{"compound": "strontium zinc oxide (130)", "space_group": "Cmcm", "method": "ML-r²SCAN", "surface energy [J/m2]": 0.8}
{"compound": "ScBi₃S₆ (201)", "space_group": "Pnnm", "method": "ML-r²SCAN", "surface energy [J/m2]": 0.4}
{"compound": "FeCr₈Si₃ (212)", "space_group": "P4₂/mmc", "method": "ML-r²SCAN", "surface energy [J/m2]": 2.3}
{"compound": "VZrGe₂ (100)", "space_group": "P4/nmm", "method": "ML-r²SCAN", "surface energy [J/m2]": 1.7}
{"compound": "zirconium tritelluride (101)", "space_group": "P2₁/m", "method": "ML-optB86b-vdW", "surface energy [J/m2]": 0.3}
{"compound": "GaZnNb₄ (001)", "space_group": "P4/mcc", "method": "ML-r²SCAN", "surface energy [J/m2]": 2.4}
{"compound": "LiI₃O₃ (210)", "space_group": "Pm3̄m", "method": "ML-r²SCAN", "surface energy [J/m2]": 0.1}
{"compound": "La₃PSe₂ (131)", "space_group": "C2/c", "method": "ML-r²SCAN", "surface energy [J/m2]": 0.6}
{"compound": "LaPd2Cu", "space_group": "Pnma", "system": "(110) surface", "method": "ML-r²SCAN", "surface energy [J/m2]": 1.1}
{"compound": "TbMg4", "space_group": "Imma", "system": "(001) surface", "method": "ML-r²SCAN", "surface energy [J/m2]": 0.9}
{"compound": "HfAsH (0001)", "space_group": "P6̄m2", "method": "ML-r²SCAN", "surface energy [J/m2]": 1.7}
{"compound": "RhFe₂Ge (111)", "space_group": "Fm3̄m", "method": "ML-r²SCAN", "surface energy [J/m2]": 1.8}
{"compound": "FeSBr (0001)", "space_group": "R3m", "method": "ML-r²SCAN+D4", "surface energy [J/m2]": 0.1}
{"compound": "MgTe₃ (011̄1)", "space_group": "P3̄m1", "method": "ML-r²SCAN+rVV10", "surface energy [J/m2]": 0.3}
{"compound": "Fe₆Sc₁₂Sb (100)", "space_group": "Im3̄", "method": "ML-r²SCAN", "surface energy [J/m2]": 1.3}
{"compound": "WTi₃Sc₅Zr₉ (112̄0)", "space_group": "R3m", "method": "ML-r²SCAN", "surface energy [J/m2]": 1.6}
{"compound": "PaGe2", "space_group": "P6422", "system": "(0001) surface", "method": "ML-r²SCAN", "surface energy [J/m2]": 1.4}
{"compound": "MnNb₂Zr (112)", "space_group": "P4/nmm", "method": "ML-r²SCAN", "surface energy [J/m2]": 2.0}
{"compound": "SnTlNaTe₂ (001)", "space_group": "Pnma", "method": "ML-r²SCAN+rVV10", "surface energy [J/m2]": 0.3}
{"compound": "AlPt₂Ge (101)", "space_group": "P2₁/c", "method": "ML-PBEsol", "surface energy [J/m2]": 1.4}
{"compound": "ZnAsP (112̄)", "space_group": "C2", "method": "ML-r²SCAN+rVV10", "surface energy [J/m2]": 0.8}
{"compound": "Pd₃Hg₄In₃Tb₃Rb (303̄2)", "space_group": "P6̄2m", "method": "ML-r²SCAN", "surface energy [J/m2]": 0.7}
{"compound": "Al₈Y₃Sr (022̄1)", "space_group": "R3m", "method": "ML-r²SCAN", "surface energy [J/m2]": 1.2}
{"compound": "Ag₇Rh₆ (001)", "space_group": "Immm", "method": "ML-r²SCAN", "surface energy [J/m2]": 1.0}
{"compound": "lead pyroarsenate (110)", "space_group": "Imma", "method": "ML-r²SCAN", "surface energy [J/m2]": 0.3}
{"compound": "PuY₂K₃Se₆ (001)", "space_group": "C2/m", "method": "ML-r²SCAN", "surface energy [J/m2]": 0.5}
{"compound": "C₁₁H₁₉NO (111̄)", "space_group": "P2₁", "method": "ML-r²SCAN", "surface energy [J/m2]": 0.1}
{"compound": "HgBa₃O (100)", "space_group": "Pm3̄m", "method": "ML-r²SCAN+rVV10", "surface energy [J/m2]": 0.4}
{"compound": "MgLiFrS₂ (116)", "space_group": "I4̄m2", "method": "ML-r²SCAN+rVV10", "surface energy [J/m2]": 0.5}
{"compound": "HgTa₃ (001)", "space_group": "P4/nmm", "method": "ML-r²SCAN", "surface energy [J/m2]": 0.7}
{"compound": "VTiBa₂S₆ (0001)", "space_group": "P3̄m1", "method": "ML-r²SCAN", "surface energy [J/m2]": 0.3}
{"compound": "KFe8Ge7Te8O48", "space_group": "C2", "system": "(10-1) surface", "method": "ML-r²SCAN", "surface energy [J/m2]": 0.8}